1. Zn0.0625Cd0.9375Te/Hg0.4375Cd0.5625Te on In0.375Al0.625Sb(001): ML-HSE06+SOC (remark: this method failed a lab check) conduction band offset of Hg$_{0.4375}$Cd$_{0.5625}$Te with respect to Zn$_{0.0625}$Cd$_{0.9375}$Te -0.56 eV
2. AlAsSb (93.75% Sb)/Ge heterojunction, coherently strained to (001)-oriented Al$_{0.375}$Ga$_{0.625}$P: ML-HSE06+SOC (remark: this method failed a lab check) conduction band offset of Ge with respect to AlAs$_{0.0625}$Sb$_{0.9375}$ 0.51 eV
3. GaAsSb (25% Sb)/In$_{0.4375}$Al$_{0.3125}$Ga$_{0.25}$P heterojunction, coherently strained to (001)-oriented GaAs: ML-HSE06+SOC (remark: this method failed a lab check) conduction band offset of In$_{0.4375}$Al$_{0.3125}$Ga$_{0.25}$P with respect to GaAs$_{0.75}$Sb$_{0.25}$ 0.17 eV
4. AlN/In$_{0.125}$Al$_{0.1875}$Ga$_{0.6875}$N heterojunction, coherently strained to (0001)-oriented Al$_{0.125}$Ga$_{0.875}$N: ML-HSE06+SOC (remark: this method failed a lab check) conduction band offset of In$_{0.125}$Al$_{0.1875}$Ga$_{0.6875}$N with respect to AlN -1.53 eV
5. InAlP (87.5% In)/In$_{0.625}$Ga$_{0.375}$As$_{0.625}$Sb$_{0.375}$ heterojunction, coherently strained to (001)-oriented InP: ML-HSE06+SOC (remark: this method failed a lab check) conduction band offset of In$_{0.625}$Ga$_{0.375}$As$_{0.625}$Sb$_{0.375}$ with respect to In$_{0.875}$Al$_{0.125}$P -0.35 eV
6. GaSb/AlAs0.25Sb0.75 on Al0.875Ga0.125Sb(001): ML-HSE06+SOC (remark: this method failed a lab check) conduction band offset of AlAs$_{0.25}$Sb$_{0.75}$ with respect to GaSb 0.31 eV
7. In$_{0.6875}$Al$_{0.0625}$Ga$_{0.25}$As$_{0.625}$P$_{0.375}$/In$_{0.6875}$Al$_{0.25}$Ga$_{0.0625}$As heterojunction, coherently strained to (001)-oriented InP: ML-HSE06+SOC (remark: this method failed a lab check) conduction band offset of In$_{0.6875}$Al$_{0.25}$Ga$_{0.0625}$As with respect to In$_{0.6875}$Al$_{0.0625}$Ga$_{0.25}$As$_{0.625}$P$_{0.375}$ 0.03 eV
8. In0.875Al0.125As/Al0.625Ga0.375Sb on GaAs0.5625Sb0.4375(110): ML-HSE06+SOC (remark: this method failed a lab check) conduction band offset of Al$_{0.625}$Ga$_{0.375}$Sb with respect to In$_{0.875}$Al$_{0.125}$As 0.64 eV
9. InAs/Zn0.75Mg0.25S0.3125Te0.6875 on Ge(110): ML-HSE06+SOC (remark: this method failed a lab check) conduction band offset of Zn$_{0.75}$Mg$_{0.25}$S$_{0.3125}$Te$_{0.6875}$ with respect to InAs 0.92 eV
10. In$_{0.375}$Al$_{0.4375}$Ga$_{0.1875}$As$_{0.5625}$Sb$_{0.4375}$/AlAsSb (75% Sb) heterojunction, coherently strained to (110)-oriented GaSb: ML-HSE06+SOC (remark: this method failed a lab check) conduction band offset of AlAs$_{0.25}$Sb$_{0.75}$ with respect to In$_{0.375}$Al$_{0.4375}$Ga$_{0.1875}$As$_{0.5625}$Sb$_{0.4375}$ 0.64 eV
11. InGaAs (93.75% In)/In$_{0.5}$Al$_{0.5}$As$_{0.625}$Sb$_{0.375}$ heterojunction, coherently strained to (001)-oriented GaSb: ML-HSE06+SOC (remark: this method failed a lab check) conduction band offset of In$_{0.5}$Al$_{0.5}$As$_{0.625}$Sb$_{0.375}$ with respect to In$_{0.9375}$Ga$_{0.0625}$As 0.79 eV
12. Zn$_{0.0625}$Cd$_{0.9375}$S$_{0.0625}$Te$_{0.9375}$/CdMgTe (50% Cd) heterojunction, coherently strained to (001)-oriented CdS$_{0.1875}$Te$_{0.8125}$: ML-HSE06+SOC (remark: this method failed a lab check) conduction band offset of Cd$_{0.5}$Mg$_{0.5}$Te with respect to Zn$_{0.0625}$Cd$_{0.9375}$S$_{0.0625}$Te$_{0.9375}$ 0.55 eV